Surrogate-model predictions

[surrogate HSE06] m-ZrO2, Sn_Zr substitutional defect next to a single F interstitial: binding energy of the neutral pair = 0.06 eV
[estimated HSE06] zinc-blende GaAs (F-43m), Li_Ga-Zn_Ga pair: reaction energy gain for Li_Ga(-1) + Zn_Ga(-1) → Li_Ga–Zn_Ga(-2) = -0.15 eV
[ML-estimated HSE06] hexagonal BN, N on B's site next to interstitial Cr: binding energy, neutral complex from neutral partners = 3.71 eV
[ML-estimated HSE06] α-quartz SiO2, Hf substituting for Si next to Zn on the Si site: energy released by the reaction Hf_Si(0) + Zn_Si(0) → Hf_Si–Zn_Si(0) = 1.03 eV
[ML-HSE06] α-Al2O3, Be_Al-Si_Al complex: equilibrium binding energy at the valence band's top = -0.44 eV
[ML-estimated HSE06] β-Si3N4, Lu_Si-H_i complex: binding energy (positive if they attract) (Lu_Si(-1) + H_i(+1) → Lu_Si–H_i(0)) = 1.42 eV
[ML-HSE06] B4 ZnO, Mn on the Zn sublattice in the first coordination shell of substitutional Sb on the Zn site: complex binding energy, Mn_Zn(0) + Sb_Zn(+3) → Mn_Zn–Sb_Zn(+3) = 0.25 eV
[ML-estimated HSE06] cassiterite (SnO2), one Mg atom in place of a host Sn atom next to S substituting for O: pair binding energy at total charge +4 = 4.92 eV
[ML-estimated HSE06] bulk 2H-MoS2, hafnium in place of one molybdenum atom paired with interstitial chromium: binding energy of the neutral pair = 3.35 eV
[estimated HSE06] wurtzite AlN, Ti on Al's site next to interstitial H: neutral-state association energy = 2.6 eV
[ML-estimated HSE06] hafnon (HfSiO4), Mg_Si substitution beside Al at a Hf site: energy gain upon Al_Hf(-1) + Mg_Si(0) → Al_Hf–Mg_Si(-1) = 1.17 eV
[ML-HSE06] diamond cubic Si (Fd-3m), Mn at an interstitial site and Ge on the Si sublattice side by side: equilibrium binding energy at mid-gap = 0.05 eV
[ML-predicted HSE06] rutile TiO2, Br_O-V_Ti complex: binding energy for all-neutral constituents = 1.25 eV
[surrogate HSE06] 3C-SiC, B on Si's site next to S on C's site: fixed-charge binding energy for B_Si(-1) + S_C(+2) → B_Si–S_C(+1) = 2.1 eV
[ML-estimated HSE06] β-Ga2O3 (C2/m), interstitial Be next to interstitial H: charge-neutral pair binding energy = 0.45 eV
[ML-HSE06] wurtzite GaN (P63mc), Te on N's site next to interstitial N: binding energy of the complex formed via Te_N(+2) + N_i(+2) → Te_N–N_i(+4) = -0.8 eV
[ML-estimated HSE06] zinc-blende CdTe (F-43m), F-on-Te substitution directly beside one C atom in place of a host Cd atom: binding energy (positive if they attract) (Fermi level at the conduction band's bottom) = 1.19 eV
[surrogate HSE06] zinc-blende ZnS, extra Zn atom between lattice sites and a single Sb atom replacing Zn on neighbouring sites: neutral binding energy = 0.96 eV
[ML-HSE06] hexagonal La2O3 (P-3m1), N on O's site next to interstitial F: binding energy of the +3 complex = 1.55 eV
[estimated HSE06] bulk 2H-WS2, first-neighbour pair formed by the Li-on-W substitution and substitutional C on the S site: neutral complex dissociation energy = 1.41 eV
[ML-HSE06] ZB InP, Li_In-Li_In pair: binding energy with the Fermi level at the valence band's top = 1 eV
[ML-HSE06] zircon, ZrSiO4, one Na atom in place of a host Si atom paired with interstitial Cl at nearest-neighbour distance: binding energy (positive if they attract) (Na_Si(-3) + Cl_i(+1) → Na_Si–Cl_i(-2)) = 2.48 eV
[ML-estimated HSE06] zinc-blende SiGe (F-43m), Pd_Ge-Sb_Si pair, an ordered alloy: binding energy (Fermi level at the conduction band's bottom) = 0.98 eV
[surrogate HSE06] monoclinic HfO2, In replacing a Hf atom next to Nb at a Hf site: pair binding energy (In_Hf(-1) + Nb_Hf(+1) → In_Hf–Nb_Hf(0)) = 0.34 eV